ML estimates for possibly hypothetical materials (not calculations):

| Formula | Space group | Theory | C33 [GPa] |
|---|---|---|---|
| Nb2Co2BiSb | C2/c, monoclinic | ML-DFT (r2SCAN) | 269 |
| Mg6PtIr | Fmm2, orthorhombic | ML-DFT (r2SCAN) | 114 |